ML estimates (not calculations).

## Pd5In2Sn (I4/mmm)
ML-DFT-PBEsol results
modulus of rigidity (G): 42.3 GPa

## SrCo2As2(001) surface (P4/mmm, #123)
ML-DFT (r2SCAN) results
workfunction: 1.55 eV

## BiCuW2O8 (P-1, #2), H interstitial (H_i)
ML-r²SCAN with HSE06 band edges results
remark: further charges may be stable
donor level (+/0) above Ev: 1.57 eV

## amorphous Te84Ga12As4
ML-hybrid DFT (HSE06) results
remark: a learned potential made the glass
estimated Eg excluding tail states: 1.19 eV

## Ba3Ca2MgRu3O15 (P21/c, #14)
ML-DFT (r2SCAN) results
formation energy from the elements: -2.12 eV atom⁻¹

## BL MnO
ML-r²SCAN+rVV10 results
remark: this method failed a lab check
work of separation W_sep: 0.434 J/m2

## Zr3Cu4Si2 deposited on BeTe(110)
ML-DFT (r2SCAN) results
interface energy E_int: 0.63 J/m2

## MgBeSeS (R3m, #160)
ML-r²SCAN+rVV10 results
modulus of rigidity (G): 30.5 GPa